Neither calculated nor measured, every value below is a machine-learned model's estimate of what the named method would find. Some random noise has been added.

For a pair of adjacent defects in monolayer MoSe2 comprising an adsorbed Cr atom and P on the Mo sublattice (remark: all defects neutral), we find the ML-estimated HSE06 defect-pair binding energy to be 3.62 eV.
In this work, the binding energy (drop in energy from two distant neutral defects to one neutral pair) for one Mo atom in place of a host Ce atom adjacent to a single Y atom replacing Ce in CeO2 at the ML-estimated HSE06 level is 0.6 eV.
The value we adopt for the ML-estimated HSE06 binding energy (drop in energy from two distant neutral defects to one neutral pair) of the Ga-on-Ge substitution adjacent to a single W atom replacing Ge in SiGe (F-43m) is about -0.1 eV.
Within ML-estimated r2SCAN, the best-site segregation energy for substitutional Mg on the Si site at the junction of Ni3Si (Cu3Au type) and SiGe(001) (remark: an idealized interface) comes to -1.9 eV.
Note on an extra Nb atom between lattice sites at the junction of amorphous HfO2 and Si(001) (remark: an idealized interface; a learned potential made the glass): segregation energy (dopant energy at the best interface site minus that inside the semiconductor) with ML-estimated r2SCAN is 0.0 eV.
Modelling the P2B2V cluster in Ge with ML-estimated HSE06, one finds that the overall cluster binding energy (all species neutral, positive when more stable than the fully separated parts) is 3.1 eV.
